The numbers that follow are not calculations or measurements: all are machine-learned estimates of what the specified method would give. Some random noise has been added.

The value we adopt for the surrogate DFT-HSE06 binding energy of the complex for neutral defects (> 0 is attractive) of a substitutional selenium dopant complexed with a substitutional molybdenum dopant in diamond-cubic germanium is about 1.8 eV.
In the case of an interface holding an amount of Mn equivalent to 1/2 ML between Rh(111) and Si-ended La2SiO5(010) (remark: not checked against measurements), the relaxed separation work (lower of the values for leaving the impurity on the film or on the substrate) from surrogate DFT-r2SCAN is 1.3 J/m2.
What does surrogate DFT-HSE06 give for the neutral-state binding energy of monolayer WS2 with the Co adatom sitting right next to the Li adatom? 1.08 eV.
For a system consisting of Os(0001) in contact with YF3(001) across an interface containing F at 0.43 monolayer coverage (remark: not checked against measurements), the surrogate DFT-r2SCAN interfacial work of separation is 0.80 J/m2.
